These notes report only estimates from a machine-learned model of what the named methods would give, not calculations or measurements. Some random noise has been added.

The estimated r2SCAN value of the impurity-modified work of separation for an overlayer of Pd(001) on bixbyite-type Y2O3(110) with 2.5e14 atoms/cm² of P at the buried interface (remark: not checked against measurements) is 1.3 J/m².
Within the estimated r2SCAN+rVV10 approximation, the relaxed separation work (lower of the values for leaving the impurity on the film or on the substrate) for Au(001) bonded to IrO2(100) (rutile structure) with 0.90 ML of F in between (remark: this method has passed no lab check, and failed one on pairs that react) takes the value 2.4 J/m².
Modelling the interface between Ga(010) and rutile-type MgF2(110) containing 1.50 ML of Zr (remark: this method failed a lab check: a work of adhesion's change between two substrates) with estimated r2SCAN+rVV10, one finds that the separation energy per unit area (after relaxation, impurity kept on the side that minimizes the energy) is 0.7 J/m2.
Based on estimated r2SCAN, the relaxed work of adhesion for K(110) on WSi2(001) (molybdenum disilicide structure) with 1.1e15 O atoms per square centimetre trapped beneath the film (remark: not checked against measurements) is estimated at about 2.0 J/m2.
The relaxed film-substrate work of separation for the Pd(111)/tugarinovite-type MoO2(-101) boundary decorated with C impurities at 1.4e15 cm⁻² (remark: not checked against measurements), according to estimated r2SCAN, is 0.4 J/m².
Estimated r2SCAN predicts the work of separation (relaxed separated slabs minus the joined interface, per unit area, with the impurity on its preferred side) for Sb(0001) on W2C(111) (ζ-Fe2N structure) with S impurities at 4.8e14 cm⁻² between them (remark: not checked against measurements) to be 0.1 J/m².
Going by estimated r2SCAN, the relaxed film-substrate work of separation for Fe(110) on PdCoO2(01-12) (delafossite structure) with 0.13 ML of Cr trapped beneath the film (remark: not checked against measurements) should be 2.8 J/m².
Using estimated r2SCAN+rVV10, we find that the interfacial work of separation for the interface between Cu(001) and TaSi2(0001) (C40 structure) containing 7.6e14 atoms/cm² of H (remark: this method has passed no lab check, and failed one on pairs that react) is 2.4 J/m².
In the estimated r2SCAN+rVV10 description of Pt(111)/monoclinic tungsten trioxide-type WO3(010) with Cl at a coverage of 0.40 ML between film and substrate (remark: this method failed a lab check: a work of adhesion's change between two substrates), the relaxed work of separation is about 0.56 J/m2.
Question: For an interface holding a sheet density of 1.3e15 N atoms per cm² between Bi(0001) and Sc-ended ScB2(0001) (aluminium diboride structure) (remark: this method has passed no lab check, and failed one on pairs that react), what is the work of separation (relaxed separated slabs minus the joined interface, per unit area, with the impurity on its preferred side) in estimated r2SCAN+rVV10? Answer: 0.7 J/m2.
Applied to Rh(111) on BeAl2O4(100) (olivine structure) with 5.2e14 atoms/cm² of O where the two meet (remark: not checked against measurements), estimated r2SCAN gives the impurity-modified work of separation as 1.36 J/m2.
Based on estimated r2SCAN+rVV10, the relaxed separation work (lower of the values for leaving the impurity on the film or on the substrate) for the Ni(001)/lithium niobate-type LiTaO3(11-20) junction incorporating an amount of F equivalent to 1/2 ML (remark: this method failed a lab check: a work of adhesion's change between two substrates) is estimated at 1.8 J/m2.
In the case of an overlayer of Pb(111) on rock salt-type MgO(110) with F at 4.0 atoms per nm² at the buried interface (remark: not checked against measurements), the relaxed interfacial work of separation from estimated r2SCAN is 1.6 J/m².
For reference, the estimated r2SCAN+rVV10 work of adhesion (energy per area to part the interface into relaxed surfaces, leaving the impurity where the energy is lower) for Sr(111) deposited over N at a coverage of 0.78 ML on TiAl-ended antiperovskite-type Ti3AlC(001) (remark: this method has passed no lab check, and failed one on pairs that react) is about 1.1 J/m².
Within the estimated r2SCAN approximation, the relaxed work of separation (cost per unit area of detaching the film, with the impurity on the more favourable face) for Ga(010) bonded to Ta-ended tungsten carbide-type TaN(10-11) with 3.7e14 H atoms per square centimetre in between (remark: not checked against measurements) takes the value 1.80 J/m².
The estimated r2SCAN functional places the film-substrate work of separation (including relaxation, with the impurity remaining on the surface where it is more stable) for Ir(111) on OsB2(210) (ruthenium diboride structure) with 1.4e15 atoms/cm² of H where the two meet (remark: not checked against measurements) at 1.7 J/m2.
Estimated r2SCAN predicts the relaxed work of separation (impurity left on the energetically preferred surface) for an interface holding 10.5 C atoms per square nanometre between Al(111) and rutile-type SnO2(110) (remark: not checked against measurements) to be 1.2 J/m2.
